Estimated by a model fitted to DFT

Y2O3 (yttrium sesquioxide) in Ia-3, cubic, vacancy-mediated Ga diffusion on the O sublattice, bixbyite, charge state +1; ML-DFT-r2SCAN; migration barrier 2.29 eV
MoS2 (moly disulfide) in P6_3/mmc, hexagonal, diffusion of interstitial P, bulk 2H, charge state +5; ML-DFT-HSE06; migration barrier 1.67 eV
diamond cubic Si in Fd-3m, Pd on Si's site next to Pd on Si's site; estimated DFT-HSE06 (remark: shallow levels aren't counted); transition level ε(+/0) measured from the VBM 0.27 eV
4H-SiC in P63mc, Au on Si's site next to Ga on Si's site; ML-DFT-HSE06; association energy (isolated defects minus complex) for (Au_Si-Ga_Si)⁻ from Au_Si⁰ + Ga_Si⁻ 0.09 eV
cubic scandium sesquioxide, Ni–C complex (Ni_i–C_Sc); estimated DFT-HSE06; association energy (isolated defects minus complex) for neutral defects 2.32 eV
monoclinic HfO2 in P21/c, P on Hf's site next to Sn on Hf's site; ML-DFT-HSE06; association energy (isolated defects minus complex) for (P_Hf-Sn_Hf)⁵⁻ from P_Hf³⁻ + Sn_Hf²⁻ -0.45 eV
theta-aluminum(III) oxide, Y–As complex (Y_Al–As_O); ML-estimated DFT-HSE06 (remark: shallow levels aren't counted); transition level ε(3+/2+) measured from the VBM 1.2 eV
Y3Al5O12 (yttrium aluminium garnet) in Ia-3d, cubic, diffusion of interstitial Nb, garnet, charge state +3; surrogate DFT-HSE06; migration barrier 1.3 eV
Ga2O3 (gallium sesquioxide) in C2/m, monoclinic, diffusion of interstitial Pd, β-phase, charge state +4; surrogate DFT-r2SCAN; migration barrier 1.5 eV
AlN (aluminium nitride), Te–B complex (Te_N–B_Al); ML-predicted DFT-HSE06 (remark: shallow levels aren't counted); transition level ε(3+/2+) measured from the VBM 0.58 eV
HfSiO4 in I41/amd, Ga on Si's site next to interstitial N; ML-DFT-HSE06 (remark: shallow levels aren't counted); transition level ε(2+/+) measured from the VBM 1.5 eV
ordered Hf0.5Zr0.5O2 in Pc, monoclinic, H–Cd complex (H_i–Cd_Zr), an ordered alloy; surrogate DFT-HSE06; association energy (isolated defects minus complex) for (Cd_Zr-H_i)³⁻ from Cd_Zr²⁻ + H_i⁻ 0.09 eV
GaAs in F-43m, Br migration by the vacancy mechanism, zinc-blende, on As's site, paired with a vacancy of As, charge +1; estimated DFT-r2SCAN; migration barrier 2.6 eV
GaSb (gallium(III) antimonide), vacancy-mediated Ti diffusion on the Ga sublattice, charge state 0; estimated DFT-HSE06; migration barrier 1.67 eV
A-type lanthanum sesquioxide, Ta–Mo complex (Ta_La–Mo_La); ML-estimated DFT-HSE06; association energy (isolated defects minus complex) for neutral defects 0.92 eV
GaN (gallium mononitride), Li–Br complex (Li_Ga–Br_N); ML-DFT-HSE06; association energy (isolated defects minus complex) for (Br_N-Li_Ga)⁺ from Br_N²⁺ + Li_Ga⁻ 2.21 eV
MgO (magnesium monoxide), vacancy–Ge complex (V_Mg–Ge_Mg); estimated DFT-HSE06; association energy (isolated defects minus complex) for p-type limit, E_F = E_v 0.36 eV
ZnO (zinc monoxide), vanadium interstitial paired with a vacancy on the Zn sublattice; ML-predicted DFT-HSE06; association energy (isolated defects minus complex) for (V_Zn-vanadium_i)⁰ from V_Zn²⁻ + vanadium_i²⁺ 3.99 eV
rutile titanium(IV) oxide in P4_2/mnm, tetragonal, F–C complex (F_i–C_Ti); estimated DFT-HSE06 (remark: shallow levels aren't counted); transition level ε(+/0) measured from the VBM 0.58 eV
h-boron nitride in P6_3/mmc, hexagonal, Zr–Se complex (Zr_B–Se_N); ML-estimated DFT-HSE06; association energy (isolated defects minus complex) for (Se_N-Zr_B)⁰ from Se_N⁺ + Zr_B⁻ 2.48 eV
ZrO2 in P21/c, Ru migration by the interstitial mechanism, monoclinic, charge +2; ML-estimated DFT-r2SCAN; migration barrier 3.4 eV
beta-trisilicon tetranitride in P6_3/m, hexagonal, Si–Be complex (Si_N–Be_Si); ML-estimated DFT-HSE06; association energy (isolated defects minus complex) for (Be_Si-Si_N)⁺ from Be_Si⁰ + Si_N⁺ 4.99 eV
bixbyite In2O3 in Ia-3, Na on In's site next to W on In's site; ML-estimated DFT-HSE06; association energy (isolated defects minus complex) for neutral defects 5.88 eV
tetragonal germanium(IV) oxide, N–C complex (N_O–C_O); ML-DFT-HSE06 (remark: shallow levels aren't counted); transition level ε(0/-) measured from the VBM 2.82 eV
cuprite red copper oxide, Ta–Mg complex (Ta_Cu–Mg_Cu); ML-DFT-HSE06; association energy (isolated defects minus complex) for (Mg_Cu-Ta_Cu)⁺ from Mg_Cu⁰ + Ta_Cu⁺ 0.8 eV
zinc-blende GaP in F-43m, Cd on Ga's site next to Se on P's site; estimated DFT-HSE06; association energy (isolated defects minus complex) for (Cd_Ga-Se_P)⁰ from Cd_Ga⁻ + Se_P⁺ 0.58 eV
zincblende Si0.5Ge0.5 in F-43m, cubic, Na–Re complex (Na_i–Re_Si), an ordered alloy; ML-predicted DFT-HSE06; association energy (isolated defects minus complex) for (Re_Si-Na_i)⁺ from Re_Si⁰ + Na_i⁺ 0.29 eV
zinc-blende ZnS in F-43m, Ba on Zn's site next to Si on Zn's site; ML-DFT-HSE06; association energy (isolated defects minus complex) for neutral defects 0.47 eV
InGaZnO4 (indium gallium zinc oxide) in P2/m, monoclinic, Be–vacancy complex (Be_i–V_In), an ordered alloy; ML-estimated DFT-HSE06 (remark: shallow levels aren't counted); transition level ε(0/-) measured from the VBM 0.87 eV
diamond (carbon), N–Al complex (N_i–Al_C); estimated DFT-HSE06; association energy (isolated defects minus complex) for (Al_C-N_i)²⁺ from Al_C⁺ + N_i⁺ 2.41 eV
InP (indium monophosphide), Cr–Si complex (Cr_i–Si_In); ML-estimated DFT-HSE06; association energy (isolated defects minus complex) for neutral defects 0.2 eV
low quartz (silicon(IV) oxide), Li–Cu complex (Li_i–Cu_i); ML-DFT-HSE06 (remark: shallow levels aren't counted); transition level ε(3+/2+) measured from the VBM 0.89 eV